About these data: all values are estimated by a machine-learned model of the named method and are neither calculated nor measured. Some random noise has been added.

In this work, the pair binding energy (neutral charge states, negative if unbound) for a pair of adjacent defects in rhombohedral LaAlO3 comprising the C_i defect and a single Re atom replacing Al at the surrogate HSE06 level is 3.26 eV.
For interstitial S adjacent to substitutional Mg on the Zn site in ZnO, we find the surrogate HSE06 binding energy (neutral pair relative to its separate neutral parts, positive if bound) to be about 0.8 eV.
System: one S atom in an interstitial position paired with S at an interstitial site at nearest-neighbour distance in bulk 2H-MoS2; functional: surrogate HSE06; neutral-pair binding energy (positive when the pair is more stable than its separate neutral parts): 0.6 eV.
For Te at a site normally held by Se immediately neighbouring an interstitial Ru atom in bulk 2H-WSe2, the binding energy (neutral pair relative to its separate neutral parts, positive if bound) at the surrogate HSE06 level of theory is about 0.05 eV.
The surrogate HSE06 prediction for the binding energy (neutral pair relative to its separate neutral parts, positive if bound) of the Pd-on-La substitution as a nearest neighbour of Br occupying one O site in rhombohedral LaAlO3 is 2.9 eV.
Applied to P on the O sublattice as a nearest neighbour of interstitial Cl in MgO (Fm-3m), surrogate HSE06 gives the neutral-pair binding energy as 1.5 eV.
We report the surrogate HSE06 pair dissociation energy (energy needed to split the neutral pair into isolated neutral defects) for the 1NN complex of one W atom adsorbed on the sheet with the V_Se defect in monolayer WSe2 as 2.4 eV.
For HfSiO4 (I41/amd) with the Mo_Si substitutional defect sitting right next to a vacant Hf site, the binding energy (cost of moving the two defects far apart, all species neutral) at the surrogate HSE06 level of theory is about 4.8 eV.
Note that the surrogate HSE06 pair dissociation energy (energy needed to split the neutral pair into isolated neutral defects) for a single Hf vacancy in the first coordination shell of Re substituting for Hf in hafnon, HfSiO4 is 3.1 eV.
For interstitial Ta with the Mo_i defect as its nearest neighbour in quartz-type GeO2 (remark: all defects neutral), we find the surrogate HSE06 pair binding energy to be about 0.3 eV.
